Note: every value here is a machine-learned estimate of the named method's result; none was calculated or measured. Some random noise has been added.

The estimated DFT-HSE06 binding energy (neutral pair from neutral constituents, positive if bound) for the S(O)-Mnᵢ complex in rutile titanium dioxide is 0.2 eV.
According to estimated DFT-HSE06, the association energy (neutral pair from neutral constituents, positive if bound) for Au on Si's site next to C on N's site in beta-Si3N4 (P63/m) equals 1.7 eV.
Estimated DFT-HSE06 complex binding energy (neutral pair from neutral constituents, isolated defects minus complex) for a vacancy of Zn next to B on Zn's site in InGaZnO4 (P2/m, an ordered alloy): about 2.65 eV.
Evaluating the pairing energy (neutral pair from neutral constituents, positive means attraction) for interstitial Fe next to interstitial Ni in tetragonal SrTiO3 (I4/mcm) with estimated DFT-HSE06 gives 0.84 eV.
System: a Cr_Sc-Fᵢ pair in C-type Sc₂O₃; functional: estimated DFT-HSE06; binding energy Eb (positive = bound) for neutral defects: 1.5 eV.
The estimated DFT-HSE06 prediction for the E_b (positive = bound) for neutral defects of a nickel–vacancy defect pair (Ni_i–v_Zn) in cubic zinc telluride is 3.4 eV.
With estimated DFT-HSE06, the binding energy of the complex for neutral defects (energy cost of separating the pair) for a complex of lithium at an interstitial site and hydrogen at an interstitial site in cubic scandium sesquioxide (Ia-3) is 0.0 eV.
If estimated DFT-HSE06 is used for an adsorbed Pd atom and one Zr atom adsorbed on the sheet in adjacent positions in the MoSe2 monolayer lattice, the resulting neutral complex binding energy is 1.1 eV.
[estimated DFT-HSE06] The binding energy (neutral defects, positive = bound) for a vacancy of W next to interstitial Na in 2H-WS2 (P63/mmc) is about 1.27 eV.
For reference, the estimated DFT-HSE06 binding energy (positive if they attract) (between neutral defects) for Ti_{i}-Zn_{i} in wurtzite AlN is about 0.61 eV.
In this work, the binding energy (energy cost of separating the pair) for neutral defects for interstitial F next to interstitial Ni in anatase TiO2 (I41/amd) at the estimated DFT-HSE06 level is about 3.06 eV.
As for Ta on Ga's site next to interstitial Zr in wurtzite GaN (P63mc), the complex binding energy (neutral defects, positive if bound) with estimated DFT-HSE06 comes out at -0.7 eV.
Based on estimated DFT-HSE06, the binding energy (neutral pair relative to its separate neutral parts, positive if bound) for the first-neighbour pair formed by a single Se atom replacing Mo and the C adatom in MoTe2 monolayer is estimated at 0.6 eV.
The value we adopt for the estimated DFT-HSE06 binding energy (positive if they attract) (between neutral defects) of Na at an interstitial site complexed with a Cu atom occupying a Sn lattice site in cassiterite (SnO$_{2}$) is 2.46 eV.
Entry for a complex of a substitutional vanadium impurity at the silicon site and a substitutional hydrogen impurity at the nitrogen site in beta-Si₃N₄: estimated DFT-HSE06 complex binding energy (> 0 is attractive) for neutral defects = 3.8 eV.
Estimated DFT-HSE06 puts the association energy (neutral pair from neutral constituents, positive = bound) for P on N's site next to interstitial Zn in wurtzite AlN (P63mc) at 1.5 eV.
Here the pairing energy (neutral pair from neutral constituents, > 0 is attractive) for a Bi–Ru defect pair (Bi_Cu–Ruᵢ) in cuprite (dicopper oxide) is given by estimated DFT-HSE06 as 1.7 eV.
